ML estimates for known or invented materials:

* AuAl2 on Si(111), with segregated La: ML-r2SCAN with HSE06 band edges (remark: this method failed a lab check) n-type Schottky barrier height 0.5 eV
* ScVO<sub>4</sub> (space group I4<sub>1</sub>/a, No. 88), migration of the scandium vacancy, ion charge: 3, path: the easiest: ML-r2SCAN on a learned potential's paths migration energy barrier 2.6 eV